crystal; space group; system; theory; remark; result
tetragonal Cu2ZnSiS4; I-42m; Li atom occupying a Zn lattice site; ML-HSE; further charges may be stable; transition level above valence band (0/-1) 0.1 eV
triclinic C13H11Cl2N; P-1; -; ML-r2SCAN+rVV10; -; hole mass 8 m_e